Machine-learning estimates, not calculations

C (Fd-3m), Pt on C's site next to Sn on C's site; ML-HSE06 hybrid DFT; binding energy (positive if they attract) (Pt_C(+2) + Sn_C(0) → Pt_C–Sn_C(+2)): 1.28 eV
diamond-cubic Ge (No. 227), (Naᵢ–Sb_Ge) defect complex; estimated HSE06 hybrid DFT; binding energy (positive if they attract) (Sb_Ge(+1) + Na_i(+1) → Sb_Ge–Na_i(+2)): -0.29 eV
alpha-SnO (No. 129), (Liᵢ–Sc_Sn) defect complex; ML-HSE06 hybrid DFT; binding energy (positive if they attract) (Fermi level at the conduction band's bottom): 0.41 eV
monoclinic HfO₂, (Si_O–Ba_Hf) defect complex; ML-predicted HSE06 hybrid DFT; binding energy (positive if they attract) (between neutral defects): 5.2 eV